crystal & symmetry & theory & electronic permittivity \\
\hline
double perovskite WZnSr2O6 & P21/c & ML-HSE & 4.1 \\